Surrogate-model predictions (not calculations):

At the ML-r2SCAN level, a Mo3Ga2O12(100) slab (Pbcn, no. 60) (from the bulk band edges) shows an ionization potential of 8.93 eV.

At the ML-r2SCAN level, the (0001) surface of ZnAl2Se4 (P3m1) (from the bulk band edges) shows an ionization potential of 4.78 eV.

According to ML-HSE06, a Ga8Mg3As10(10-13) slab (P3m1, no. 156) (from the bulk band edges) has an ionization potential of 5.01 eV.

At the ML-HSE06 level, a CaAg2GeO4(100) slab (I-4, no. 82) (from the bulk band edges) shows an ionization potential of 7.06 eV.

At the ML-HSE06 level, a CrAl2InS6(10-1) slab (C2/c, no. 15) (from the bulk band edges) shows an ionization potential of 7.04 eV.

According to ML-r²SCAN+U, a Fe4MnCa3CsF18(010) slab (C2/c, no. 15) (from the bulk band edges) has an ionization potential of 4.88 eV.

At the ML-HSE06 level, a SnRaO3(10-14) slab (R-3m, no. 166) (from the bulk band edges) shows an ionization potential of 6.50 eV.

According to ML-r²SCAN+rVV10, the (11-21) surface of Mg2Al2Se4S (P3m1) (from the bulk band edges) has an ionization potential of 5.56 eV.